Values estimated by a neural network for real and hypothetical materials:

formula  functional  remark  Ec − EF at the interface [eV]
film of monoclinic Ni3Sn4 (001) on cubic CaSe (100)  ML-r2SCAN+rVV10 with HSE06 band edges  this method failed a lab check  1.1
film of cubic TiRu (110) on orthorhombic GeSe (100)  ML-r2SCAN+rVV10 with HSE06 band edges  this method failed a lab check  0.3
film of cubic NiAl (111) on tetragonal AlInAs2 (100) [zincblende (110)]  ML-r2SCAN+rVV10 with HSE06 band edges  this method failed a lab check  0.6
film of bcc Nb (110) on hexagonal MoTe2 (0001)  ML-r2SCAN+rVV10 with HSE06 band edges  this method failed a lab check  0.4
P6/mmm ThNi2(10-11) on Pmn21 Cu2CdSiS4(010)  ML-r2SCAN+rVV10 with HSE06 band edges  this method failed a lab check  0.9
Fd-3m YNi2(111) on Cmc21 Ag2GeS3(100)  ML-r2SCAN+rVV10 with HSE06 band edges  this method failed a lab check  0.4
film of trigonal Ag2F (10-10) on cubic NaCl (100)  ML-r2SCAN+rVV10 with HSE06 band edges  this method failed a lab check  3.4
film of hexagonal MoN (11-20) on tetragonal ZnF2 (100)  ML-r2SCAN+rVV10 with HSE06 band edges  this method failed a lab check  1.2
film of B2 HoRh (110) on rhombohedral LaAlO3 (11-20)  ML-r2SCAN+rVV10 with HSE06 band edges  this method failed a lab check; 4f levels left out  1.1
film of fcc Au (110) on trigonal Mg4Ta2O9 (0001)  ML-r2SCAN+rVV10 with HSE06 band edges  this method failed a lab check  3.2
film of cubic LuPd (100) on monoclinic La2Si2O7 (001)  ML-r2SCAN+rVV10 with HSE06 band edges  this method failed a lab check  2.0
P4/mmm Ba2Nb5O9(001) on Fm-3m CaO(100)  ML-r2SCAN+rVV10 with HSE06 band edges  this method failed a lab check  2.3